Surrogate-model predictions (not simulated directly):

SiO2/HfO2 (amorphous, oxide dipole layer with Al/Tm = 75/25) by ML-r²SCAN (remark: a learned potential made the glass; this method failed a lab check; the HfO2 is largely crystalline) → ΔVT 0.025 V